Estimates for ideal, clean interfaces

* YF₃(010) [Pnma]/SrTe(100) [Fm3̄m] interface: ML-r²SCAN+rVV10 work of separation 0.5 J/m²
* P63/mmc PtSn(10-10) on P63/mmc Tm(0001): ML-r²SCAN+rVV10 work of separation 3.22 J/m²
* ZrB₁₂(111) [Fm3̄m]/Pt₂Te₃(0001) [R3̄m] interface: ML-r²SCAN+rVV10 work of separation 1.02 J/m²
* C2/c SrAl4O7(100) on P42/mnm CoF2(101): ML-r²SCAN+rVV10 work of separation 1.05 J/m²
* Ni(111)/LaPO₄(001) (monazite type): ML-r²SCAN+rVV10 (remark: this method failed a lab check: a work of adhesion's change between two substrates) work of separation 0.94 J/m²
* Im-3m Ta(100) on P4132 Ta3Al2C(100): ML-r²SCAN+rVV10 work of separation 4.67 J/m²
* ZrGe₂(001) [Cmcm]/TaSb₂(201̄) [C2/m] interface: ML-r²SCAN+rVV10 work of separation 1.67 J/m²
* Cu(100) [Fm3̄m]/PbTe(111) [Fm3̄m] interface: ML-r²SCAN+rVV10 (remark: this method failed a lab check: work of separation) work of separation 1.29 J/m²
* Co₂Si(100) [Pnma]/SnTe(100) [Fm3̄m] interface: ML-r²SCAN+rVV10 (remark: this method failed a lab check: work of separation) work of separation 2.55 J/m²
* NbRh₃(110) [Pm3̄m]/HfSi(110) [Pnma] interface: ML-r²SCAN+rVV10 work of separation 4.94 J/m²
* Y₃Ge₄(001) [Cmcm]/Pt₂Ge₃(100) [Pnma] interface: ML-r²SCAN+rVV10 work of separation 2.51 J/m²
* ScPd₃(110) [Pm3̄m]/Zr₃O(0001) [R3̄c] interface: ML-r²SCAN+rVV10 work of separation 4.48 J/m²
* TbZn(100) [Pm3̄m]/GaAs(100) [F4̄3m] interface: ML-r²SCAN+rVV10 (remark: this method failed a lab check: work of separation) work of separation 3.01 J/m²
* KNdTe₂(0001) [R3̄m]/TeO₂(110) [P4₁2₁2] interface: ML-r²SCAN+rVV10 work of separation 0.99 J/m²
* MgAg(110) [Pm3̄m]/NbO(110) [Pm3̄m] interface: ML-r²SCAN+rVV10 work of separation 1.61 J/m²
* R-3m PtCoO2(0001) on Pnma Co2Si(101): ML-r²SCAN+rVV10 work of separation 5.61 J/m²
* Zr₅Si₃(101̄0) [P6₃/mcm]/RbCl(110) [Fm3̄m] interface: ML-r²SCAN+rVV10 (remark: this method failed a lab check: work of separation) work of separation 0.73 J/m²
* HfSi₂(010) [Cmcm]/Ta₂C(0001) [P3̄m1] interface: ML-r²SCAN+rVV10 work of separation 5.16 J/m²
* Mg(101̄1) [P6₃/mmc]/SrNbO₃(100) [Pnma] interface: ML-r²SCAN+rVV10 work of separation 1.12 J/m²
* Mo₃Ge(100) [Pm3̄n]/SrCaSn(100) [Pnma] interface: ML-r²SCAN+rVV10 (remark: this method failed a lab check: work of separation) work of separation 1.85 J/m²
* Ta₂Ni(110) [I4/mcm]/Ti(101̄0) [P6₃/mmc] interface: ML-r²SCAN+rVV10 work of separation 5.26 J/m²
* SrTl(110) [Pm3̄m]/CuAlS₂(101) [I4̄2d] interface: ML-r²SCAN+rVV10 (remark: this method failed a lab check: work of separation) work of separation 1.25 J/m²
* Ca(001)/Si-terminated CoSi(111) (FeSi type): ML-r²SCAN+rVV10 (remark: this method has passed no lab check, and failed one on pairs that react) work of separation 2.67 J/m²
* Na(110) on N-ended MoN(11−20) (δ-MoN structure): ML-r²SCAN+rVV10 (remark: this method has passed no lab check, and failed one on pairs that react) work of separation 1.49 J/m²
* Pm-3m NbO(100) on Pm-3m BaZrO3(100): ML-r²SCAN+rVV10 (remark: this method failed a lab check: work of separation) work of separation 3.46 J/m²
* W₂C(111) [Pbcn]/LuPd(110) [Pm3̄m] interface: ML-r²SCAN+rVV10 work of separation 3.35 J/m²
* Ni₃B(010) [Pnma]/SrAgP(0001) [P6₃/mmc] interface: ML-r²SCAN+rVV10 (remark: this method failed a lab check: work of separation) work of separation 2.55 J/m²
* Pd(110) [Fm3̄m]/LaBi(100) [Fm3̄m] interface: ML-r²SCAN+rVV10 work of separation 2.59 J/m²
* Cu(111)/PbWO₄(001) (scheelite type): ML-r²SCAN+rVV10 (remark: this method failed a lab check: a work of adhesion's change between two substrates) work of separation 0.8 J/m²
* Im-3m Mo(110) on F-43m AgI(110): ML-r²SCAN+rVV10 (remark: this method failed a lab check: work of separation) work of separation 1.53 J/m²
* I4/mmm Y2BiO2(001) on Ima2 Ba2In2O5(100): ML-r²SCAN+rVV10 (remark: this method failed a lab check: work of separation) work of separation 3.33 J/m²
* BaMg₂P₂(101̄1) [P3̄m1]/BaH₂(001) [Pnma] interface: ML-r²SCAN+rVV10 work of separation 0.67 J/m²